Properties predicted by machine learning for possibly hypothetical materials (not first-principles results)

* LiW2O4Cl2Br3 in P-1, temperature: 300: ML-r2SCAN+rVV10 mean lattice thermal conductivity with one isotope of each element at 300 K by the Boltzmann equation in r2SCAN 1.89 W/(m K)
* TlSrF5 in C2/c, at 300 K: ML-DFT (r2SCAN) isotopically pure lattice thermal conductivity 1.48 W/(m K)
* Al3S3I in Pnma, at 300 K: ML-r2SCAN+rVV10 isotopically pure lattice thermal conductivity 4.5 W/(m K)
* Ag4MgBeSi2Se8 in P-4, temperature: 300: ML-DFT (r2SCAN) mean lattice thermal conductivity with one isotope of each element at 300 K by the Boltzmann equation in r2SCAN 0.51 W/(m K)
* AgScSnS4 in Imma, at 300 K: ML-DFT (r2SCAN) isotopically pure lattice thermal conductivity 2.36 W/(m K)
* Fr7Li7Cd7MoSe17 in P1: ML-r2SCAN+rVV10 mean lattice thermal conductivity with one isotope of each element at 300 K by the Boltzmann equation in r2SCAN 0.39 W/(m K)
* BaZn3O4 in I-42m, temperature: 300: ML-DFT (r2SCAN) mean lattice thermal conductivity with one isotope of each element at 300 K by the Boltzmann equation in r2SCAN 3.9 W/(m K)
* NaGa2GeAs in P2_1/c: ML-r2SCAN+rVV10 mean lattice thermal conductivity with one isotope of each element at 300 K by the Boltzmann equation in r2SCAN 3.4 W/(m K)
* NaV2O5 in P2_1/m, at 300 K: ML-DFT (r2SCAN) isotopically pure lattice thermal conductivity 2.54 W/(m K)
* LaZrO2Se in P21/m, at 300 K: ML-DFT (r2SCAN) isotopically pure lattice thermal conductivity 5.9 W/(m K)
* CdBi2TeS3 in P2/m: ML-r2SCAN+rVV10 mean lattice thermal conductivity with one isotope of each element at 300 K by the Boltzmann equation in r2SCAN 1.18 W/(m K)
* BeAl2SiO6 in P42/nmc, temperature: 300: ML-DFT (r2SCAN) mean lattice thermal conductivity with one isotope of each element at 300 K by the Boltzmann equation in r2SCAN 37 W/(m K)
* Ni4RhF6 in R-3c, at 300 K: ML-DFT (r2SCAN) isotopically pure lattice thermal conductivity 4.8 W/(m K)
* beryllium tungstate in F-43m, at 300 K: ML-DFT (r2SCAN) isotopically pure lattice thermal conductivity 4.2 W/(m K)
* LiZnGaSe3 in Cm: ML-DFT (r2SCAN) mean lattice thermal conductivity with one isotope of each element at 300 K by the Boltzmann equation in r2SCAN 10.3 W/(m K)
* LiGaSi2SeS in P-3m1, temperature: 300: ML-r2SCAN+rVV10 mean lattice thermal conductivity with one isotope of each element at 300 K by the Boltzmann equation in r2SCAN 13.0 W/(m K)
* RaSiO3 in C2/c: ML-r2SCAN+rVV10 mean lattice thermal conductivity with one isotope of each element at 300 K by the Boltzmann equation in r2SCAN 2.62 W/(m K)
* Zn2Al2S5 in P-3m1: ML-r2SCAN+rVV10 mean lattice thermal conductivity with one isotope of each element at 300 K by the Boltzmann equation in r2SCAN 7.2 W/(m K)
* AgMgGaTe3 in I-42d, temperature: 300: ML-DFT (r2SCAN) mean lattice thermal conductivity with one isotope of each element at 300 K by the Boltzmann equation in r2SCAN 2.01 W/(m K)
* Zn10Se3S5O2 in Cm: ML-DFT (r2SCAN) mean lattice thermal conductivity with one isotope of each element at 300 K by the Boltzmann equation in r2SCAN 10.0 W/(m K)
* RaMnP2O7 in P-1, at 300 K: ML-r2SCAN+U isotopically pure lattice thermal conductivity 1.27 W/(m K)
* sodium niobium oxide in R-3: ML-DFT (r2SCAN) mean lattice thermal conductivity with one isotope of each element at 300 K by the Boltzmann equation in r2SCAN 4.9 W/(m K)
* Ba2In3GaGe2O12 in C2, at 300 K: ML-r2SCAN+U isotopically pure lattice thermal conductivity 3.03 W/(m K)
* MgPdW2O8 in P42/mmc, at 300 K: ML-DFT (r2SCAN) isotopically pure lattice thermal conductivity 3.4 W/(m K)